# Output of a DFT surrogate for real and hypothetical materials

Formula; Space group; Functional; Formation enthalpy [eV/atom]
GeMn2Pd9; #123; ML-r²SCAN; -0.34
Ba12Mg4ZnIn4Rh2; P4mm; ML-r²SCAN; -0.28
GaMn2O6; #225; ML-r2SCAN+U; -1.56
RbK2In3F12; #166; ML-r²SCAN; -2.91